Output of a DFT surrogate for known or invented materials (not simulated directly).

ML-HSE06 gives amorphous La67Si33 oxynitride with 12% N (remark: a learned potential made the glass) an estimated band gap Eg including band-tail states of 4.5 eV.

ML-r2SCAN+rVV10 gives AuBiTe (101) (C2/m, No. 12) a surface formation energy of 0.4 J m⁻².

ML-HSE06 gives Pd4Bi10Th6O35 (Fd-3m, No. 227) an estimated bandgap of 2.4 eV.

ML-r2SCAN gives the (112) surface of RhCu2Ga2 (I4/mmm) a WF of 4.7 eV.

ML-r2SCAN gives Zn4Mg8Sr (P-1, No. 2) a modulus of rigidity (G) of 26 GPa.

ML-r2SCAN+rVV10 gives the (210) surface of AgTaO(SeO3)2 (Cm) (from the bulk band edges) a valence band maximum below the vacuum level of 6.2 eV.

ML-r2SCAN gives Sr2Sc2O5 (I-42m) a modulus of rigidity (G) of 42 GPa.

ML-r2SCAN+rVV10 with HSE06 band edges predicts that a N dopant on a Se site (NSe) in SnZn2Se4 (I-4, No. 82) (remark: further charges may be stable) has a transition level ε(0/−1) measured from the VBM of 0.7 eV.

ML-r2SCAN predicts that SnNi2Se2S (Cmc21, No. 36) has a modulus of rigidity (G) of 23 GPa.

ML-r2SCAN predicts that SrRh2Ga5 (Immm) has a modulus of rigidity (G) of 31 GPa.

ML-r2SCAN gives a solid solution of manganese in copper at a temperature of 450 K a free energy of grain boundary segregation of -0.2 eV.

ML-r2SCAN gives Ir3Mg2Sc (10-10) (P-3m1, No. 164) a WF of 4.0 eV.

ML-HSE06 predicts that amorphous Al68Y22Sc10 oxynitride with 36% N (remark: a learned potential made the glass) has an estimated band gap Eg including band-tail states of 3.9 eV.

ML-r2SCAN predicts that CoRh2Sr (R-3m, No. 166) has a plasma frequency of 3.0 eV.

ML-r2SCAN predicts that NdCrOS2 (C2/m) has an electron band mass of 1.1 m_e.

ML-r2SCAN+U gives a neutral O vacancy (VO) in double perovskite ZrMgLa2O6 (O-rich) an E_form of 7.1 eV.

ML-r2SCAN with hybrid band edges gives Sc0.9Hf0.1O0.94N0.4 in contact with 4H-SiC (remark: a learned potential made the glass; this method failed a lab check) a conduction-edge offset (Sc0.9Hf0.1O0.94N0.4 relative to 4H-SiC) of 0.0 eV.

ML-r2SCAN gives InPtSi2 (10-4) (P21/m, No. 11) a WF of 4.5 eV.

ML-r2SCAN gives PdCuY (Imma, No. 74) an estimated bandgap of 0.0 eV.

ML-r2SCAN+U+rVV10 gives CsTiCl3 (P1) a modulus of rigidity (G) of 8 GPa.

ML-r2SCAN+rVV10 gives CO2 (201) (P21/m, No. 11) a surface formation energy of 0.1 J m⁻².

ML-r2SCAN predicts that Pd7ZnTi8 (R-3m, No. 166) has an estimated bandgap of 0.0 eV.

ML-PBEsol gives CuAs (11-21) (P63/mmc, No. 194) a surface formation energy of 0.7 J m⁻².

ML-r2SCAN+U and HSE06 gives V3KSi6O17 (Amm2, No. 38) a low-frequency dielectric constant of 6.3.